These calculated values have been blurred a little, so none is exact.

Entry for hydrogen in an interstitial position neighboring lithium at the gallium position (H_i–Li_Ga) in wurtzite gallium nitride (P63mc): approximate HSE06 Eb (> 0 is attractive) for neutral pair from neutral constituents = 4.88 eV.
The approximate HSE06 functional places the Eb (> 0 is attractive) for neutral pair from neutral constituents for the oxygen self-interstitial neighboring tantalum at the hafnium position (O_i–Ta_Hf) in ordered Hf0.5Zr0.5O2 (Pc, an ordered alloy) (remark: the host may rearrange around Ta_Hf–O_i(0)) at about 1.77 eV.
The predicted Eb (> 0 is attractive) for neutral pair from neutral constituents for a carbon vacancy neighboring oxygen at the carbon position (V_C–O_C) in 3C-silicon carbide, using approximate HSE06, is about 1.68 eV.
System: titanium at the aluminum position neighboring calcium at the aluminum position (Ti_Al–Ca_Al) in alpha-aluminum oxide; functional: approximate HSE06; Eb (> 0 is attractive) for neutral pair from neutral constituents: 3.52 eV.
